Machine-learning estimates, not calculations

{"formula": "corundum (alumina)", "case": "pair made of a substitutional Ta impurity at the Al site and a substitutional In impurity at the Al site (TaAl–InAl)", "xc": "estimated HSE", "remark": "shallow levels aren't counted", "(−1/0) level relative to the valence band maximum [eV]": 6.92}
{"formula": "hexagonal silicon carbide", "sg": "P63mc, no. 186", "case": "interstitial vanadium diffusion, 4H, 1+ charge state", "xc": "ML-predicted r²SCAN", "migration barrier [eV]": 3.11}
{"formula": "α-quartz germanium dioxide", "sg": "P3121, no. 152", "case": "pair made of a substitutional Mg impurity at the Ge site and a substitutional F impurity at the O site (MgGe–FO)", "xc": "estimated HSE", "remark": "shallow levels aren't counted", "(−1/0) level relative to the valence band maximum [eV]": 2.17}
{"formula": "orthorhombic hafnium oxide", "sg": "Pca21, no. 29", "case": "interstitial Mn (Mn_i) diffusion, polar orthorhombic, 1+ charge state", "xc": "ML-predicted r²SCAN", "migration barrier [eV]": 2.38}
{"formula": "anatase titanium dioxide", "sg": "I41/amd, no. 141", "case": "pair made of a substitutional Nb impurity at the Ti site and a substitutional Lu impurity at the Ti site (NbTi–LuTi)", "xc": "ML-predicted HSE", "pairing energy for Lu_Ti^{-1} + Nb_Ti^{+1} ⇌ (Lu_Ti-Nb_Ti)^{0} (isolated defects minus complex) [eV]": 0.04}
{"formula": "beta-gallium oxide", "case": "pair made of a substitutional Y impurity at the Ga site and a substitutional Fe impurity at the Ga site (YGa–FeGa)", "xc": "estimated HSE", "remark": "shallow levels aren't counted", "(0/+1) level relative to the valence band maximum [eV]": 0.78}
{"formula": "monoclinic HZO", "sg": "Pc, no. 7", "case": "pair made of a substitutional Ta impurity at the Hf site and a substitutional Re impurity at the Zr site (TaHf–ReZr), ordered mixed crystal", "xc": "estimated HSE", "remark": "shallow levels aren't counted", "(−5/−4) level relative to the valence band maximum [eV]": 5.49}
{"formula": "alpha-quartz SiO2", "sg": "P3221", "case": "Al on Si's site next to Lu on Si's site", "xc": "estimated HSE", "remark": "shallow levels aren't counted", "(−2/−1) level relative to the valence band maximum [eV]": 3.64}
{"formula": "monoclinic zirconia", "sg": "P21/c, no. 14", "case": "pair made of a substitutional Be impurity at the Zr site and a substitutional Al impurity at the Zr site (BeZr–AlZr)", "xc": "ML-predicted HSE", "remark": "shallow levels aren't counted", "(0/+1) level relative to the valence band maximum [eV]": 0.71}
{"formula": "sinoite (disilicon dinitride oxide)", "case": "pair made of the H interstitial and a substitutional As impurity at the N site (H_i–As_N)", "xc": "ML-predicted HSE", "pairing energy for neutral defects (isolated defects minus complex) [eV]": 0.58}
{"formula": "alpha-gallium nitride", "case": "pair made of the F interstitial and a substitutional Sn impurity at the Ga site (F_i–Sn_Ga)", "xc": "ML-HSE", "pairing energy for Sn_Ga^{+1} + F_i^{+1} ⇌ (Sn_Ga-F_i)^{+2} (isolated defects minus complex) [eV]": -0.59}
{"formula": "HfSiO4", "sg": "I41/amd", "case": "Mn on Hf's site next to Mo on Hf's site", "xc": "ML-HSE", "pairing energy for Mn_Hf^{-2} + Mo_Hf^{-1} ⇌ (Mn_Hf-Mo_Hf)^{-3} (isolated defects minus complex) [eV]": -0.31}
{"formula": "rutile SnO2", "case": "Re on Sn's site next to Ta on Sn's site", "xc": "ML-HSE", "pairing energy for E_F at midgap (isolated defects minus complex) [eV]": -0.83}